Surrogate-model predictions

With ML-estimated r2SCAN, we obtain for vacancy-mediated tellurium diffusion in La2O3 [P-3m1] (hexagonal, on O's site, paired with a vacancy of O, charge 0) a diffusion barrier of 2.86 eV.
With ML-predicted HSE06, we obtain for As on Si's site next to interstitial Co in diamond cubic Si [Fd-3m] a binding energy, neutral complex from neutral partners of 0.22 eV.
Calculations on the La_Hf-F_i complex in monoclinic HfO2 with surrogate HSE06 (remark: shallow levels aren't counted) yield a thermodynamic 0/-2 level above the valence band of 1.69 eV.
With ML-estimated HSE06, we obtain for Nb occupying one Hf site next to a single Ag atom replacing Si in hafnon, HfSiO4 a binding energy (positive if they attract) (Ag_Si(-3) + Nb_Hf(+1) → Ag_Si–Nb_Hf(-2)) of 1.64 eV.
Calculations on substitutional P on the Ga sublattice beside B substituting for Ga in zinc-blende GaAs with ML-estimated HSE06 (remark: shallow levels aren't counted) yield a position of the +1/0 level above the VBM of 0.83 eV.
With ML-HSE06, we obtain for the first-neighbour pair formed by one Ag atom in place of a host Zn atom and a vacant Zn site in crystalline InGaZnO4, with Ga and Zn ordered in rows a binding energy (positive if they attract) (Ag_Zn(-1) + v_Zn(-2) → Ag_Zn–v_Zn(-3)) of -0.57 eV.
With ML-estimated HSE06, we obtain for one C atom in place of a host B atom in the first coordination shell of the Sr-on-B substitution in c-BN a E_B (neutral) of 5.07 eV.
With estimated HSE06, we obtain for Cu on Zr's site next to Mo on Zr's site in monoclinic ZrO2 [P21/c] a binding energy for Cu_Zr(+1) + Mo_Zr(+2) → Cu_Zr–Mo_Zr(+3) of 0.04 eV.
With ML-predicted HSE06, we obtain for a complex of the Li_Al substitutional defect and Be occupying one Al site at nearest-neighbour separation in alpha-Al2O3 a binding energy evaluated at mid-gap of -0.94 eV.
With ML-estimated HSE06, we obtain for a complex of a S_O substitution and Zn in place of one In atom in bixbyite In2O3 [Ia-3] a neutral binding energy of 1.49 eV.
Calculations on Li on Mg's site next to interstitial Mn in rock-salt MgO with ML-HSE06 yield a pair binding energy (Li_Mg(-1) + Mn_i(+2) → Li_Mg–Mn_i(+1)) of 1.47 eV.
Calculations on strontium on the scandium site beside silicon replacing a scandium atom in bixbyite Sc2O3 with surrogate HSE06 yield a neutral complex dissociation energy of 5.14 eV.
Calculations on the Zn_Ge-Li_i pair in diamond-cubic Ge [Fd-3m] with ML-HSE06 yield a pair binding energy (Zn_Ge(-2) + Li_i(+1) → Zn_Ge–Li_i(-1)) of 0.71 eV.
With ML-HSE06, we obtain for N substituting for P paired with C substituting for P at nearest-neighbour distance in 3C-GaP an association energy for C_P(-1) + N_P(0) → C_P–N_P(-1) of -0.04 eV.
With surrogate r2SCAN, we obtain for Si migration by the vacancy mechanism in CdTe [F-43m] (zinc-blende, on Cd's site, paired with a vacancy of Cd, charge -2) a hopping barrier for long-range diffusion of 1.64 eV.
With ML-HSE06, we obtain for the first-neighbour pair formed by F at an interstitial site and the B_C substitutional defect in 4H-SiC an energy gain upon B_C(0) + F_i(+1) → B_C–F_i(+1) of 2.17 eV.